These calculated values have been blurred a little, so none is exact

C on O's site next to Sr on Hf's site in HfZrO4 (Pc) (an ordered alloy) was studied in approximate HSE06 (remark: the host may rearrange around C_O–Sr_Hf(+2)), where its ε(+2/0) − Ev equals 2.86 eV.

Within approximate HSE06, C on O's site next to C on O's site in HfO2 (Pca21) (remark: a level of C_O–C_O may be missing) is found to have an ε(+2/+1) − Ev of 3.13 eV.

Within approximate HSE06, N replacing O adjacent to an Al vacancy defect in theta-Al₂O₃ (remark: N_O–v_Al can rearrange into a lower defect) is found to have a pairing energy (energy released on pairing) for N_O⁺¹ + Vac_Al⁻¹ ⇌ (N_O–Vac_Al)⁰ of 3.21 eV.

Ge replacing Ga adjacent to O replacing N in GaN was studied in approximate HSE06, where its pairing energy (energy released on pairing) for neutral pair from neutral constituents equals 0.24 eV.